All values below are estimates from a machine-learned model of what the named method would give, not calculations or measurements. Some random noise has been added.

The surrogate HSE06 interstitial trapping energy (energy before capture minus energy after, neutral charge states throughout) for the Al interstitial added to the vacancy-centred SeV cluster in diamond-cubic Ge (Fd-3m) is 4.76 eV.
Within the surrogate HSE06 approximation, the binding energy (neutral pair from neutral constituents, energy cost of separating the pair) for Sb on S's site next to interstitial H in 2H-WS2 (P63/mmc) takes the value 1.33 eV.
Density functional theory with surrogate HSE06 puts the pairing energy (neutral defects, isolated defects minus complex) for a Br–Li defect pair (BrO–LiLa) in hexagonal La<sub>2</sub>O<sub>3</sub> (P-3m1) at 4.99 eV.
According to surrogate HSE06, the complex binding energy for neutral defects (positive = bound) for P on B's site next to Se on N's site in h-BN (P63/mmc) equals 2.1 eV.
